These calculated values have been blurred a little, so none is exact.

Using approximate r2SCAN, we find that the metastable transition level ε(+4/+3) measured from the VBM for a complex of a scandium vacancy and nitrogen incorporated on the oxygen sublattice (V_Sc–N_O) in cubic O3Sc2 (Ia-3, #206) is 1.2 eV.
With the approximate HSE06 functional, the energy barrier for migration within the (0 0 1) plane for interstitial chlorine diffusion in CSi (P63mc, #186, 4H, +1 charge state) works out to about 2.19 eV.
The transition level ε(+2/+1) measured from the VBM obtained with approximate r2SCAN for a complex of phosphorus incorporated on the silicon sublattice and arsenic incorporated on the silicon sublattice (P_Si–As_Si) in zinc-blende Si0.5Ge0.5 (F-43m, #216, an ordered alloy) (remark: As_Si–P_Si(+1) can rearrange into a lower defect; As_Si–P_Si can rearrange into a lower defect) is about 0.4 eV.
The approximate r2SCAN prediction for the GB segregation free energy of tantalum in aluminum at 650 K is 0.04 eV.
Approximate r2SCAN | migration of the Au_W–V_W pair in W | monovacancy formation energy | 4.15 eV
Based on approximate r2SCAN (VASP, relaxed, k points: 4), the electron Schottky barrier shift Δφ_Bn for the B dopant occupying Si site 1 in plane 1 of an amorphous Ti0.50Si0.50 contact to Si (1 Ti and 4 Si nearest neighbors, sample 23) is estimated at 0.12 eV.
Using approximate HSE06, we find that the metastable transition level ε(−1/−2) measured down from the CBM for a complex of silicon incorporated on the aluminum sublattice and carbon incorporated on the oxygen sublattice (Si_Al–C_O) in α-Al2O3 (R-3c, #167) is about -0.09 eV.
